Cs2Cd6SeS7 (P-1, no. 2)
functional: ML-r²SCAN+rVV10
predicted band gap: 1.88 eV

C12H10Cl2NNaO5 (P-1)
functional: ML-r²SCAN+rVV10
predicted band gap: 2.14 eV

GaAs covered by a-GaO1.09N0.27
functional: ML-r²SCAN with hybrid band edges
remark: a learned potential made the glass; this method failed a lab check
electron barrier: -0.24 eV

RbGd(NH2)4 (C2/c, no. 15)
functional: ML-r2SCAN
mean electron effective mass: 0.47 electron masses